According to ML-DFT-r2SCAN, ScNiZn (space group P-62m) has a formation energy per atom of -0.44 eV/atom.

At the ML-DFT-r2SCAN level, Mg3Al4B8P12Se3 (space group R3m) shows a total (electronic + ionic) dielectric constant of 9.5.